ML-r²SCAN gives ScTi$_5$Ir$_6$ (C2/m, No. 12) an ε″ (interband, 1 eV) of 24.

ML-r²SCAN gives CaY$_3$Ni$_{14}$ (R3m, No. 160) an ε″ (interband, 1 eV) of 48.

ML-r²SCAN predicts that Ba$_4$In (P2/m, No. 10) has an ε″ (interband, 1 eV) of 25.

ML-r²SCAN predicts that SrTi$_4$Ag$_4$ (R3m, No. 160) has an ε″ (interband, 1 eV) of 37.

ML-r²SCAN gives NbNi9Ga2 (P4/mmm) an ε″ (interband, 1 eV) of 63.

ML-r²SCAN predicts that Fe$_{19}$As$_{10}$ (P4, No. 75) has an ε″ (interband, 1 eV) of 38.

ML-r²SCAN predicts that CaRh2P2 (I4/mmm) has an ε″ (interband, 1 eV) of 28.

ML-r²SCAN gives Ca4Pd7Sn6 (Im-3m) an ε″ (interband, 1 eV) of 34.

ML-r²SCAN predicts that Zr$_6$W$_2$NSe$_3$ (Amm2, No. 38) has an ε″ (interband, 1 eV) of 29.

ML-r²SCAN predicts that La$_2$CuZnO$_6$ (P31m, No. 157) has an ε″ (interband, 1 eV) of 5.1.

ML-r²SCAN predicts that ordered In$_{0.5}$Ga$_{0.5}$Hf (P4/mmm, No. 123) has an ε″ (interband, 1 eV) of 22.

ML-r²SCAN predicts that Zr$_2$Po (Pnma, No. 62) has an ε″ (interband, 1 eV) of 33.

ML-r²SCAN gives Y$_3$MgCu$_2$NiSb (F-43m, No. 216) an ε″ (interband, 1 eV) of 29.

ML-r²SCAN+rVV10 gives Sr$_2$CaNbS$_4$ (P4/mmm, No. 123) an ε″ (interband, 1 eV) of 3.2.

ML-r²SCAN predicts that MgNbFeSn (F-43m, No. 216) has an ε″ (interband, 1 eV) of 31.

ML-r²SCAN gives CaHfAlGa$_8$ (C2/m, No. 12) an ε″ (interband, 1 eV) of 61.

ML-r²SCAN gives HfSnPt2As2 (P-3m1) an ε″ (interband, 1 eV) of 32.

ML-r²SCAN predicts that MgPt$_5$Cr$_6$ (Immm, No. 71) has an ε″ (interband, 1 eV) of 37.

ML-r²SCAN predicts that Au$_4$ZnGe (C2/c, No. 15) has an ε″ (interband, 1 eV) of 58.

ML-r²SCAN gives HfMg3Zr2Co2Ni3Ir (Pmmm) an ε″ (interband, 1 eV) of 36.

ML-r²SCAN gives GaPdIn (P-62m, No. 189) an ε″ (interband, 1 eV) of 50.

ML-r²SCAN predicts that Zr4CoNi3 (Pmm2) has an ε″ (interband, 1 eV) of 44.

ML-r²SCAN gives SrCoAl$_2$ (Pm, No. 6) an ε″ (interband, 1 eV) of 26.

ML-r²SCAN predicts that Sc3V2N6 (I4/mmm) has an ε″ (interband, 1 eV) of 5.1.